# Machine-learning estimates for known or invented materials (not simulated directly)

Calculations on amorphous As34Ga8Te58 with an ML model of a learned potential yield a density (d) of 5.35 g/cm3.

With an ML model of a learned potential, we obtain for amorphous As93Sc7 oxynitride with 27% N a density (d) of 4.00 g/cm3.

Calculations on a-Si–Al–Ti–O–N (23.5 at.% Si, 14.7 at.% Al, 1.6 at.% Ti, 36.1 at.% O and 24.1 at.% N) with an ML model of a learned potential yield a density (d) of 2.80 g/cm3.

With an ML model of a learned potential, we obtain for amorphous As oxynitride with 37% N a density (d) of 3.96 g/cm3.